crystal, symmetry, method, E_coh per atom [eV per atom]
HfGdN, P3m1, ML-r2SCAN+rVV10, 6.57